Estimates, from a fitted model

Columns: ML-estimated band gap [eV]; ML-estimated bulk modulus B [gigapascals]; ML-estimated total thermal conductivity [W/m·K]; ML-estimated atomic volume [Å³]
trigonal SrCrSO6 (P-31c, #163): 2.02 91 3.5 12.46
Ce0.6Nd0.4O1.875: 3.23 171 6.3 13.97
Na1.6Ag0.4MoO4: 3.42 51 1.4 14.26
KGaS0.16Se1.84: 2.58 25.1 1.1 27.7
Lu2ScAsO7: 5.20 158 2.6 12.50
Pb2Sc0.66Nb1.34O6: 3.48 100 1.2 13.70
CsHO4W: 4.76 20.8 1.2 17.54
AlInO3: 4.30 210 14 10.66
MgYO3: 5.38 151 5.7 11.53
Rb3SrBi9Te16: 0.25 28.7 0.64 35.9
ErNi0.96Sb0.92As0.08: 0.17 99 3.1 20.4
WSe1.46Te0.54: 1.41 51 14 21.7
CaS0.92Se0.08: 4.33 62 9 23.3
Li2La2ZnTe5: 1.41 37.3 0.9 29.1
ordered Mg0.5Zn0.5Se: 3.37 57 5.0 24.3
Bi2SCl2O11: 4.42 35.8 1.0 14.97
IrP2O6F2: 1.87 25.9 4.3 13.12
Ba0.5Sr0.5CO3: 6.34 54 1.3 13.92
Tl4PdBr6 (P4/mnc): 1.55 17.8 0.36 31.7
Tl2ZnGeTe4: 0.74 22.9 0.53 30.2
K2SeW3O12: 3.53 51 1.5 14.81
In0.26Ga0.6As0.4P0.74: 1.54 69 3.7 22.0
Te0.7S0.3I4: 1.36 10.4 0.50 42.2
SmBa2YSe5: 2.10 47.5 0.8 30.2
Eu2NI: 1.38 44.5 1.9 26.7
KLi0.07W1.93O6: 3.29 109 3.0 14.16
Rb2CdBr2Cl2: 4.31 18.5 0.75 32.9
K9DyTe6: 2.33 17.4 0.9 41.0
Cs0.98K0.02Ag5P2S8: 2.61 37.5 0.26 23.0
Na2Se2As2O: 2.10 21.5 0.8 23.5
Cs2DyCu3S4: 2.20 42.4 0.75 23.4
Zr0.15Ti0.85S3: 1.10 46.5 3.0 18.71